Predictions of a model fitted to DFT for known or invented materials (not first-principles results)

When TiV₂Ta (space group I4₁md, No. 109) is calculated with ML-r²SCAN, the daylight through a 10 nm film is 21.6 %.
We ran ML-r²SCAN on Zn3SiO5 (space group Cc) and found that its strongest infrared line's intensity is 679 km/mol.
We ran ML-r²SCAN on Ba6ZnCr3Ge9Pt14 (space group P-4m2) and found that its states at Fermi level with spin-orbit coupling is 0.500 per eV per atom.
When amorphous Si36B37Sc14H13 at 2.463 g/cm³ is calculated with ML-r2SCAN+rVV10 (remark: a learned potential made the glass; the potential biases the coordination), the mean coordination is 5.1.